Estimates, from a fitted model

ML-estimated band gap [eV]
Hg₇.₅P₀.₇As₃.₃Cl₆, 1.92
KLuTe₂, 2.49
Pr2GeB2O8, 5.41
MnTl₄S₃, 1.40
Ag6AsSe5I, 0.99
Ca2H3F0.5Cl0.5 (space group P-3m1), 3.71
CsAg5S0.2Te2.8, 0.67
Cs₄CdBr₆, 4.80
Pb₀.₉₂Sn₀.₀₈S, 0.47
Sr₂HN, 1.88
BaNaF₃, 10.09
H₆PtI₅.₈Cl₀.₂O₂₀, 2.31
CdAg₂As₀.₀₄P₁.₉₆S₆, 2.50
Ho₄Te₃Se₄ (space group C2/m, #12), 1.05
SmTmS3, 2.19
Ba2YAlS5, 3.49